Compound	Space group	Theory	Remark	Result
Al$_{2}$O$_{3}$–crystalline Ag$_{3}$V interface	-	ML-r²SCAN	a learned potential made the glass; this method failed a lab check	effective work function 4.22 eV
BaGd2CuO6	P-1	ML-r2SCAN+U	-	shear modulus 47.5 GPa
CaYPd$_{2}$In$_{4}$	Amm2	ML-r²SCAN	-	shear modulus 32.8 GPa
Ni$_{2}$SnPt$_{3}$O$_{6}$	I$\bar{4}$m2	ML-r2SCAN, quasi-harmonic to first order	-	mean linear thermal expansion at 300 K by r2SCAN 5.0 10⁻⁶/K